# Machine-learning estimates for materials that may not exist

orthorhombic Cu1 O4 Sc8 Tl1 Zn2 (#74) / ML-r2SCAN / imaginary relative permittivity (2nk) at 633 nm: 15.6
monoclinic Ga2 S6 Sr3 (#15) / ML-r²SCAN+rVV10 shifted to the HSE06 gap / direct optical absorption onset E_onset at 10 μm⁻¹: 4.45 eV
trigonal F6 Li1 Na1 Ti1 (#163), temp. 300 K / ML-r2SCAN / upper cut-off frequency enclosing 90% of the integrated spectral thermal conductivity κ(ω): 201 1/cm
rhombohedral C2 Ca3 N22 Ti29 (#166), neutral N vacancy (VN) / ML-r2SCAN / net magnetic moment of the vacancy supercell relative to the pristine supercell: 0.002 μ_B
Ca3Li2Si4 (C2/m) / ML-r2SCAN / ħω_p,min: 1.40 eV
orthorhombic Ba2 Rh1 Sb1 (#38) / ML-r²SCAN+rVV10 / mean atomic volume: 33.0 Å³/atom
Ba2ZrTiO6 (Fm-3m), (210) surface, from the bulk band edges / ML-HSE06 / electron affinity (EA): 2.53 eV
ScNb6Mn2 (C2/m) / ML-r2SCAN / elastic stiffness constant C66: 41.6 GPa
tetragonal In6 La1 Pd1 (#123) / ML-r2SCAN / average imaginary part of the interband relative permittivity (800–2500 nm): 40.3
monoclinic Ca2 Ga1 Si1 (#11) / ML-r2SCAN / density of states at the Fermi energy: 0.408 per eV per atom
hexagonal Co4 Fe6 P3 Ta3 (#189) / ML-r2SCAN / estimated band gap including spin-orbit coupling: 0.00 eV
orthorhombic Ba2 Ga1 N8 P1 Si3 (#31) / ML-r²SCAN shifted to the HSE06 gap / direct optical absorption onset E_onset at 10 μm⁻¹: 5.23 eV
monoclinic As1 Ba2 S4 (#11) / ML-r²SCAN+rVV10 / ρ_0 × λ: 84 ×10⁻¹⁶ Ω m²
tetragonal Mn2 Nd1 O5 Ra1 (#123) / ML-r²SCAN+U / reflectance R(λ_dip): 4.6 %
tetragonal Na2 O10 Sn1 Te2 Ti1 (#83) / ML-r2SCAN / hole effective mass in the ab plane: 2.58 mₑ
monoclinic In1 Mg4 Tc8 (#12) / ML-r2SCAN / reflectance (λ = 450 nm): 59.2 %
ScPSe2O2 (P-1) / ML-r²SCAN+rVV10 and r²SCAN / polaron binding energy for electrons: 98 meV
monoclinic Fe3 Ir2 Pd1 Sb1 (#8) / ML-r2SCAN / max. atomic moment: 3.26 μ_B
orthorhombic Cd2 Se1 Te2 Zn1 (#36) / ML-r²SCAN+rVV10 / ⟨ω_ph⟩: 117 1/cm
monoclinic Cr2 O18 Ru1 Sc3 Sm6 (#15), temp. 300 K / ML-r²SCAN+U / lattice thermal conductivity at a grain size of 100 nm: 3.14 W/(m·K)
monoclinic Bi1 S2 Ti1 (#15) / ML-r2SCAN / interband contribution to ε_2 at 1.25 eV: 12.8
tetragonal Ba2 Mn1 N4 Ru1 (#123) / ML-r2SCAN / energy of the lowest non-ferromagnetic order relative to the ferromagnetic state: -33 meV per magnetic atom
orthorhombic Hf2 Rh1 Zn5 (#55) / ML-r2SCAN / ρ_0 × λ: 18.7 ×10⁻¹⁶ Ω m²
cubic F6 Fr2 Hg1 Na1 (#225) / ML-r2SCAN / density of states at the Fermi energy: 0.712 per eV per atom